These calculated values have been blurred a little, so none is exact

When diffusing Ca interstitials with charge +2 in In0.5Ga0.5As, with In and Ga in alternate (001) planes (the real alloy is mostly random) is calculated with approximate r2SCAN, the long-range migration barrier (within the (0 0 1) plane) is 0.99 eV.

When vacancy-mediated Ca_B (V_B partner) with charge -4 in BN (zinc-blende) is calculated with approximate r2SCAN, the long-range migration barrier (in all three dimensions) is 4.48 eV.

We ran approximate r2SCAN on Ag in interstitial configuration in charge state +2 in TiO2 (space group P42/mnm) (rutile, unpaired electrons: 1) (remark: The test that the top is a first-order saddle didn't settle) and found that its diffusion barrier (along [0 0 1]) is 0.49 eV.

We ran approximate r2SCAN on Zn on the Mg site paired with a Mg vacancy, q = -2 in MgO (rock-salt) (remark: 1 of the search's elastic bands or relaxations gave no result, which could hide a lower path) and found that its activation energy for migration (in all three dimensions) is 1.85 eV.

We ran approximate HSE06 on Mg on interstitial sites, q = +2 in Ga2O3 (β-phase) and found that its activation energy for migration (along [0 1 0]) is 0.16 eV.

We ran approximate HSE06 on S atom at an interstitial site in charge state +2 in Al2O3 (space group R-3c) (corundum) and found that its migration barrier (in all three dimensions) is 2.28 eV.

We ran approximate r2SCAN on H in interstitial configuration in the -1 charge state in bixbyite Sc2O3 and found that its migration enthalpy (in all three dimensions) is 1.48 eV.

When the Cl_O-V_O pair in the +3 charge state in rhombohedral LaAlO3 is calculated with approximate r2SCAN (remark: The guest and the vacancy have formal charges of one sign, so they may repel, and be kept together only by the definition), the rate-limiting migration barrier (in all three dimensions) is 0.92 eV.

We ran approximate r2SCAN on vacancy-mediated Si_Cu (V_Cu partner) in Cu (space group Fm-3m) (fcc) and found that its energy barrier for diffusion (excluding formation) (in all three dimensions) is 0.85 eV.

When interstitially diffusing Zn [0] in La2O3 (hexagonal) is calculated with approximate r2SCAN, the rate-limiting migration barrier (within the (0 0 1) plane) is 1.08 eV.

We ran approximate r2SCAN on the Sn interstitial in charge state 0 in Y2O3 (bixbyite) (remark: The lowest form's or the saddle's largest moves, in the smaller cell and then in HSE06, add up to over 0.8 Å, so HSE06's value is less sure) and found that its hopping barrier for long-range diffusion (in all three dimensions) is 1.39 eV.

We ran approximate r2SCAN on Cu migration by the interstitial mechanism in Si (space group Fd-3m) (diamond-cubic, charge +1) and found that its long-range migration barrier (in all three dimensions) is 0.28 eV.

We ran approximate r2SCAN on the +1 state of mobile interstitial Co in Cu2O (space group Pn-3m) (cuprite, unpaired electrons: 2) (remark: The search reached its limit of time before it had tried every likely hop, so a lower path is likelier than usual) and found that its long-range migration barrier (in all three dimensions) is 1.17 eV.

When F on interstitial sites, q = -1 in monoclinic HfO2 is calculated with approximate HSE06, the migration energy (within the (1 0 0) plane) is 0.94 eV.

When Sn on interstitial sites in the 0 charge state in ZrO2 (space group P21/c) (monoclinic) is calculated with approximate r2SCAN, the kinetic barrier to long-range diffusion (along [1 0 1]) is 2.11 eV.

When substitutional F on the N sublattice diffusing with a N vacancy in charge state +3 in Si2N2O (space group Cmc21) (orthorhombic) is calculated with approximate HSE06 (remark: r2SCAN's barrier changed by -0.31 eV from the smaller supercell to the larger, so it may not be converged in the cell's size; The guest and the vacancy have formal charges of one sign, so they may repel, and be kept together only by the definition; At the highest saddle the closed shell isn't the lowest electronic state), the migration energy (along [0 1 0]) is 3.88 eV.